Machine-learning estimates, not calculations

[ML-predicted HSE06 hybrid DFT] monoclinic HfO2 (P21/c, monoclinic), complex of Hf-site Sn and Hf-site B (remark: shallow levels aren't counted): transition level above valence band (-1/-3) = 4.4 eV
[surrogate HSE06 hybrid DFT] 4H-SiC (P63mc, hexagonal), complex of C-site La and C-site Cl (remark: shallow levels aren't counted): transition level above valence band (+2/+1) = 2.25 eV
[ML-HSE06 hybrid DFT] θ-Al2O3 (C2/m), Ga on O's site next to interstitial Li: binding energy (positive if they attract) (Ga_O(0) + Li_i(+1) → Ga_O–Li_i(+1)) = 0.44 eV